Surrogate-model predictions for materials that may not exist

Ta2B(001)/SnO(001) Schottky contact; ML-r2SCAN+rVV10 with HSE06 band edges (remark: this method failed a lab check); Ec − EF at the interface -0.08 eV
TiSi2(001) (Fddd)/Cd2GeAs4(001) Schottky contact; ML-r2SCAN+rVV10 with HSE06 band edges (remark: this method failed a lab check); Ec − EF at the interface 0.58 eV
YMg(100)/Dy2O3(110) Schottky contact; ML-r2SCAN+rVV10 with HSE06 band edges (remark: this method failed a lab check; 4f levels left out); Ec − EF at the interface 0.81 eV
MoP2(111)/MgO(100) Schottky contact, lattice match 2; ML-r2SCAN+rVV10 with HSE06 band edges (remark: this method failed a lab check); Ec − EF at the interface 3.90 eV
YGa2(11-20)/MgMoO4(010) Schottky contact; ML-r2SCAN+rVV10 with HSE06 band edges (remark: this method failed a lab check); Ec − EF at the interface 0.74 eV
P-3m1 Sc2C(01-11) on Ibam SiS2(010); ML-r2SCAN+rVV10 with HSE06 band edges (remark: this method failed a lab check); Ec − EF at the interface 1.25 eV
Pd(111)/AlP(110) Schottky contact; ML-r2SCAN+rVV10 with HSE06 band edges (remark: this method failed a lab check); Ec − EF at the interface 0.82 eV
Co2MnSi(111)/Sb2Se3(100) Schottky contact; ML-r2SCAN+rVV10 with HSE06 band edges (remark: this method failed a lab check); Ec − EF at the interface 0.58 eV
monoclinic MoTe2(001)/tetragonal PbTiO3(210) Schottky contact; ML-r2SCAN+rVV10 with HSE06 band edges (remark: this method failed a lab check); Ec − EF at the interface 2.02 eV
PdTe(10-10)/AlSb(110) Schottky contact; ML-r2SCAN+rVV10 with HSE06 band edges (remark: this method failed a lab check); Ec − EF at the interface 1.07 eV
NbGa3(101)/AgInO2(01-12) Schottky contact; ML-r2SCAN+rVV10 with HSE06 band edges (remark: this method failed a lab check); Ec − EF at the interface -0.13 eV
BaAg5(0001)/SrZnO2(001) Schottky contact; ML-r2SCAN+rVV10 with HSE06 band edges (remark: this method failed a lab check); Ec − EF at the interface 0.67 eV
HfIr3(110)/KYS2(10-14) Schottky contact; ML-r2SCAN+rVV10 with HSE06 band edges (remark: this method failed a lab check); Ec − EF at the interface 0.94 eV
ZrN(100)/ZnF2(100) Schottky contact; ML-r2SCAN+rVV10 with HSE06 band edges (remark: this method failed a lab check); Ec − EF at the interface 0.51 eV
Zr(10-10)/Ba5Sb4(100) Schottky contact; ML-r2SCAN+rVV10 with HSE06 band edges (remark: this method failed a lab check); Ec − EF at the interface 0.19 eV
AuSn(10-10)/CaGeN2(101) Schottky contact; ML-r2SCAN+rVV10 with HSE06 band edges (remark: this method failed a lab check); Ec − EF at the interface 2.34 eV
W2B(001)/Li3Sb(111) Schottky contact; ML-r2SCAN+rVV10 with HSE06 band edges (remark: this method failed a lab check); Ec − EF at the interface 0.18 eV
P21/m MoTe2(001) on F-43m GaAs(110); ML-r2SCAN+rVV10 with HSE06 band edges (remark: this method failed a lab check); Ec − EF at the interface 0.85 eV
Cr(100)/PbSe(100) Schottky contact; ML-r2SCAN+rVV10 with HSE06 band edges (remark: this method failed a lab check); Ec − EF at the interface -0.25 eV
Na(100)/Cu2MgSiSe4(010) Schottky contact; ML-r2SCAN+rVV10 with HSE06 band edges (remark: this method failed a lab check); Ec − EF at the interface 0.27 eV
I4/mmm Mn3Ga(001) on Pnna SnWO4(010); ML-r2SCAN+rVV10 with HSE06 band edges (remark: this method failed a lab check); Ec − EF at the interface 0.14 eV
Pd5B2(100)/rhombohedral Ga2O3(01-12) Schottky contact; ML-r2SCAN+rVV10 with HSE06 band edges (remark: this method failed a lab check); Ec − EF at the interface 1.15 eV
CoGa3(001)/AlInN2(100) [wurtzite (11-20)] Schottky contact; ML-r2SCAN+rVV10 with HSE06 band edges (remark: this method failed a lab check); Ec − EF at the interface 0.71 eV
Fm-3m Ag(111) on I4/mmm Tb2O2Te(103); ML-r2SCAN+rVV10 with HSE06 band edges (remark: this method failed a lab check; 4f levels left out); Ec − EF at the interface 0.66 eV